Surrogate-model predictions.

With ML-r²SCAN+U, we obtain for cubic CsF6MnRb (F-43m, #216) an electron effective mass m* of 6.5 m₀.

Calculations on Cs2TcI2Br4 (I4/mmm) with ML-r²SCAN+rVV10 yield an electron effective mass m* of 3.9 m₀.

Calculations on Rb12CdCu3Ag3As6P4 (C2/m) with ML-r²SCAN+rVV10 yield an electron effective mass m* of 0.66 m₀.

With ML-r²SCAN+rVV10, we obtain for orthorhombic ClH2IN2O4 (Pnma, #62) an electron effective mass m* of 2.14 m₀.